At the ML-r²SCAN level, cubic TiFeOsSi(110) (space group F$\bar{4}$3m) shows an ionization energy of 4.26 eV.

According to ML-HSE06+SOC, the Ge$_{0.59375}$Si$_{0.40625}$/Ge$_{0.9375}$Si$_{0.0625}$ interface, coherently strained to (001)-oriented Si$_{0.5}$Ge$_{0.5}$ (remark: this method failed a lab check) has an electron barrier from the first layer into the second of 0.15 eV.